Machine-learning estimates, not calculations

Task: estimate the estimated r2SCAN+rVV10 result for Fm-3m Al(111) on Fm-3m BaF2(111) (remark: this method failed a lab check: work of separation).
Answer: work of separation 0.5 J/m²

Q: What does estimated r2SCAN+rVV10 give for the hexagonal MoS2(0001)/orthorhombic PbBr2(001) interface?
A: The work of separation is 0.3 J/m².

Q: What does estimated r2SCAN+rVV10 give for the tetragonal KrF2(101)/rhombohedral LaCuO2(01-12) interface?
A: The work of separation is 2.2 J/m².

Task: estimate the estimated r2SCAN+rVV10 result for the cubic LuMg(100)/tetragonal Hf2Ge(101) interface.
Answer: work of separation 2.7 J/m²